Surrogate-model predictions

Within ML-predicted hybrid DFT (HSE06), a defect pair of a Sr substitutional on Ga and an Ag substitutional on Ga (Sr_Ga–Ag_Ga) in wurtzite GaN is found to have a binding energy ((Ag_Ga-Sr_Ga)³⁻ from Ag_Ga²⁻ + Sr_Ga¹⁻, energy cost of separating the pair) of -0.73 eV.